Surrogate-model predictions for possibly hypothetical materials

We ran ML-r2SCAN on Mg3O14P2Ra3Te (P321, no. 150) (at 300 K) and found that its lattice thermal conductivity (c) is 1.89 W/(m K). We ran ML-r2SCAN on B12Ca2MnO3Se18 (P63mc, no. 186) (at 300 K) and found that its lattice thermal conductivity (c) is 1.02 W/(m K). When wurtz-stannite CdGeLi2S4 (at 300 K) is calculated with ML-r2SCAN, the lattice thermal conductivity (c) is 5.5 W/(m K). We ran ML-r2SCAN+rVV10 on the strontium lanthanum phosphide Sr3LaP3 (Pnma, no. 62) (at 300 K) and found that its lattice thermal conductivity (c) is 1.55 W/(m K).